Output of a DFT surrogate for possibly hypothetical materials:

## cubic K<sub>2</sub>SnCl<sub>6</sub>(100) with a cubic LaN(100) overlayer, lattice match 2
ML-r²SCAN+rVV10 with HSE06 band edges results
valence offset (film less substrate): 3.13 eV